Values estimated by a neural network for real and hypothetical materials (not calculations).

- Nb5Ag5Pd2Pt5 (space group P3m1): ML-r2SCAN reflectance (550 nm) 56 %
- Y6CP2Se3 (space group C2/m): ML-r2SCAN reflectance (550 nm) 25 %
- tetragonal Zn2Rh3Ag (space group P4/mmm): ML-r2SCAN reflectance (550 nm) 55 %
- Ca2Mg5Zn5 (space group Pmmm): ML-r2SCAN reflectance (550 nm) 71 %